Estimated by a model fitted to DFT

Formula, Case, Method, Result
germanium, Au_Ge-F_i pair, ML-estimated HSE06, binding energy (positive if they attract) (between neutral defects) 0.71 eV
tetragonal GeO2, Ca_Ge substitution next to Hf in place of one Ge atom, ML-estimated HSE06, binding energy of the neutral pair 0.35 eV